Sr-Sn compound SrSn [P6̄2m] / ML-r2SCAN+rVV10 / rigidity modulus: 22.9 GPa
InCu₃Hg₂Te₅S [I4̄] / ML-r2SCAN+rVV10 / rigidity modulus: 16.8 GPa